Approximate values from a learned model

ML-HSE06 gives substitutional chlorine on the sulfur site ($\mathrm{Cl_{S}}$) in KIn$_5$S$_8$ in C2/m, monoclinic (remark: further charges may be stable) a transition level above valence band (+1/0) of 2.2 eV.
ML-HSE06 gives O vacancy in TlPbIn9Hf3(BO3)14 in R3 (remark: further charges may be stable) a transition level above valence band (+1/0) of 1.9 eV.
ML-r²SCAN with HSE06 band edges predicts that interstitial tin ($\mathrm{Sn_{i}}$) in Sn$_3$ZrO$_8$ in I-42m, tetragonal (remark: further charges may be stable) has a transition level above valence band (+1/0) of 3.7 eV.
ML-HSE06 gives substitutional silicon on the gallium site ($\mathrm{Si_{Ga}}$) in CaGa$_2$S$_4$ in Fddd, orthorhombic (remark: further charges may be stable) a transition level above valence band (+1/0) of 3.4 eV.